Compound, Symmetry, Functional, Result
MgTiRhPd, F-43m, ML-r²SCAN, bulk modulus 153 GPa
tetragonal TlAgMgMnSe4, "I-4, tetragonal", ML-r²SCAN, formation energy -0.7 eV/atom